a-Si$_{23.3}$Zr$_{7.8}$B$_{2.7}$O$_{66.2}$ was studied in ML-r²SCAN+rVV10 (remark: a learned potential made the glass), where its mass density equals 2.82 g/cm^3.
amorphous Si72K28 oxide was studied in ML-r²SCAN+rVV10 (remark: a learned potential made the glass), where its mass density equals 2.24 g/cm^3.
Within ML-r²SCAN+rVV10, a-Te$_{22.5}$Ba$_{16.3}$O$_{61.2}$ (remark: a learned potential made the glass) is found to have a mass density of 5.28 g/cm^3.
amorphous germanium-silicon-selenium (34 at.% Ge, 38 at.% Si and 28 at.% Se) was studied in ML-r²SCAN+rVV10 (remark: a learned potential made the glass), where its mass density equals 4.04 g/cm^3.
a-Si$_{30.1}$Sr$_{10.6}$O$_{36.8}$N$_{22.6}$ was studied in ML-r²SCAN+rVV10 (remark: a learned potential made the glass), where its mass density equals 3.22 g/cm^3.
amorphous Bi46Te33Pb21 oxide was studied in ML-r²SCAN+rVV10 (remark: a learned potential made the glass), where its mass density equals 7.48 g/cm^3.
a-Y$_{23.9}$Ti$_{13.4}$O$_{62.7}$ was studied in ML-r²SCAN+rVV10 (remark: a learned potential made the glass), where its mass density equals 4.80 g/cm^3.
a-Sn$_{21.5}$Zn$_{5.7}$Ge$_{5.4}$Al$_{3.2}$O$_{64.2}$ was studied in ML-r²SCAN+rVV10 (remark: a learned potential made the glass), where its mass density equals 5.94 g/cm^3.
Within ML-r²SCAN+rVV10, amorphous Sb7Te45Se48 (remark: a learned potential made the glass) is found to have a mass density of 5.22 g/cm^3.
Within ML-r²SCAN+rVV10, amorphous Y56Si44 oxynitride with 33% N (remark: a learned potential made the glass) is found to have a mass density of 4.28 g/cm^3.
amorphous germanium-antimony-phosphorus-tellurium (16 at.% Ge, 21 at.% Sb, 18 at.% P and 45 at.% Te) was studied in ML-r²SCAN+rVV10 (remark: a learned potential made the glass), where its mass density equals 5.40 g/cm^3.
amorphous Hf35Nb28Cr25Al12 oxide was studied in ML-r²SCAN+rVV10 (remark: a learned potential made the glass), where its mass density equals 5.89 g/cm^3.
Within ML-r²SCAN+rVV10, a-Sr$_{17.6}$Ge$_{9.9}$Nb$_{6.1}$Ti$_{4.6}$O$_{61.8}$ (remark: a learned potential made the glass) is found to have a mass density of 4.43 g/cm^3.
Within ML-r²SCAN, cobalt-zirconium-boron metallic glass (49 at.% Co, 12 at.% Zr and 39 at.% B) (remark: a learned potential made the glass) is found to have a mass density of 7.43 g/cm^3.
Within ML-r²SCAN+rVV10, amorphous Si78B22 oxynitride with 54% N (remark: a learned potential made the glass) is found to have a mass density of 2.58 g/cm^3.
Within ML-r²SCAN+rVV10, amorphous Nb39Bi31Zn18La12 oxide (remark: a learned potential made the glass) is found to have a mass density of 6.42 g/cm^3.
Within ML-r²SCAN, tungsten-molybdenum-boron metallic glass (65 at.% W, 15 at.% Mo and 20 at.% B) (remark: a learned potential made the glass) is found to have a mass density of 15.91 g/cm^3.
a-Al$_{16}$Zn$_{16}$In$_{11.2}$O$_{56.8}$ was studied in ML-r²SCAN+rVV10 (remark: a learned potential made the glass), where its mass density equals 5.02 g/cm^3.
Within ML-r²SCAN+rVV10, a-Te$_{15.2}$Sc$_{11.6}$Ge$_{8.5}$O$_{64.7}$ (remark: a learned potential made the glass) is found to have a mass density of 4.71 g/cm^3.
Within ML-r²SCAN+rVV10, a-Hf$_{33}$Al$_{6.3}$O$_{31.6}$N$_{29.2}$ (remark: a learned potential made the glass) is found to have a mass density of 9.28 g/cm^3.
Within ML-r²SCAN+rVV10, amorphous gallium-antimony-tellurium-selenium (41 at.% Ga, 3 at.% Sb, 22 at.% Te and 34 at.% Se) (remark: a learned potential made the glass) is found to have a mass density of 5.08 g/cm^3.
a-Si$_{20.6}$Zn$_{6.5}$B$_{6.5}$P$_{2.5}$O$_{63.8}$ was studied in ML-r²SCAN+rVV10 (remark: a learned potential made the glass), where its mass density equals 2.56 g/cm^3.
amorphous aluminum-germanium-selenium (15 at.% Al, 29 at.% Ge and 56 at.% Se) was studied in ML-r²SCAN+rVV10 (remark: a learned potential made the glass), where its mass density equals 4.38 g/cm^3.
a-Si$_{34.6}$Mg$_{5.6}$O$_{29.9}$N$_{29.9}$ was studied in ML-r²SCAN+rVV10 (remark: a learned potential made the glass), where its mass density equals 2.79 g/cm^3.